Output of a DFT surrogate for real and hypothetical materials (not first-principles results)

At the ML-r2SCAN level, the calcium gold silicide CaAu2Si (Cmcm) shows a mean linear thermal expansion at 300 K of 17 ppm/K.

At the ML-r²SCAN, quasi-harmonic to first order level, Mg4Ta6N12S (I-43m) shows a mean linear thermal expansion at 300 K by r2SCAN of 3 10⁻⁶/K.

According to ML-r²SCAN, quasi-harmonic to first order, the titanium indium carbide Ti2In4C5 (R-3m) has a mean linear thermal expansion at 300 K by r2SCAN of 10 10⁻⁶/K.

According to ML-r2SCAN, CaRhAl4Si2 (P4/mmm) has a mean linear thermal expansion at 300 K of 11 ppm/K.

At the ML-r²SCAN, quasi-harmonic to first order level, Ca3Zn3CoSiPt (P-4m2) shows a mean linear thermal expansion at 300 K by r2SCAN of 15 10⁻⁶/K.

According to ML-r²SCAN, quasi-harmonic to first order, Ni2SrCd (Fdd2) has a mean linear thermal expansion at 300 K by r2SCAN of 16 10⁻⁶/K.

According to ML-r2SCAN, ordered Sc0.125Al0.875N (Cm) has a mean linear thermal expansion at 300 K of 3 ppm/K.

According to ML-r²SCAN, quasi-harmonic to first order, the zirconium gold carbide Zr3AuC (Pm-3m) has a mean linear thermal expansion at 300 K by r2SCAN of 6 10⁻⁶/K.

At the ML-r2SCAN level, Al2Si (Pmm2) shows a mean linear thermal expansion at 300 K of 17 ppm/K.

At the ML-r²SCAN+U level, SrFe2O4 (Cmc21) shows a mean linear thermal expansion at 300 K of 9 ppm/K.

At the ML-r2SCAN level, the titanium copper germanide TiCuGe2 (P4/nmm) shows a mean linear thermal expansion at 300 K of 12 ppm/K.

At the ML-r²SCAN+rVV10 level, La2Mg14Se7S12 (I-42d) shows a mean linear thermal expansion at 300 K of 6 ppm/K.

At the ML-r²SCAN, quasi-harmonic to first order level, ordered Sr0.2Ca0.8O (R-3m) shows a mean linear thermal expansion at 300 K by r2SCAN of 12 10⁻⁶/K.

According to ML-r²SCAN, quasi-harmonic to first order, V2OF5 (P1) has a mean linear thermal expansion at 300 K by r2SCAN of 17 10⁻⁶/K.

According to ML-r²SCAN, quasi-harmonic to first order, the magnesium manganese silver arsenide Mg7Mn14Ag2As17 (P42/n) has a mean linear thermal expansion at 300 K by r2SCAN of 14 10⁻⁶/K.

According to ML-r²SCAN+rVV10, quasi-harmonic to first order, intermetallic Ca2ZrAlGa10 (I4mm) has a mean linear thermal expansion at 300 K by r2SCAN of 16 10⁻⁶/K.

According to ML-r²SCAN+rVV10, quasi-harmonic to first order, SrGa2Se4 (I422) has a mean linear thermal expansion at 300 K by r2SCAN of 15 10⁻⁶/K.

At the ML-r²SCAN+rVV10, quasi-harmonic to first order level, the lanthanum platinum nitride La2PtN2 (I4/mmm) shows a mean linear thermal expansion at 300 K by r2SCAN of 9 10⁻⁶/K.

According to ML-r²SCAN+rVV10, quasi-harmonic to first order, SiSF2 (Amm2) has a mean linear thermal expansion at 300 K by r2SCAN of 24 10⁻⁶/K.

At the ML-r²SCAN, quasi-harmonic to first order level, the gallium niobium oxide GaNbO4 (C2/m) shows a mean linear thermal expansion at 300 K by r2SCAN of 4 10⁻⁶/K.

According to ML-r²SCAN, quasi-harmonic to first order, intermetallic Sm5Ir2Pd (I4/mcm) has a mean linear thermal expansion at 300 K by r2SCAN of 13 10⁻⁶/K.

At the ML-r²SCAN, quasi-harmonic to first order level, intermetallic Ti3MoBi (Pm-3m) shows a mean linear thermal expansion at 300 K by r2SCAN of 8 10⁻⁶/K.

At the ML-r²SCAN+rVV10 level, KYO2 (R-3m) shows a mean linear thermal expansion at 300 K of 12 ppm/K.

At the ML-r2SCAN level, Ti3SiB (Cmcm) shows a mean linear thermal expansion at 300 K of 7 ppm/K.